Properties predicted by machine learning for possibly hypothetical materials (not first-principles results):

amorphous Co74B18Si8 | ML-r²SCAN (remark: a learned potential made the glass) | average distance between bonded atoms: 2.411 Å
SrPdF6 in R-3 | ML-r²SCAN+rVV10 | total magnetic moment per atom: 0.000 Bohr magnetons per atom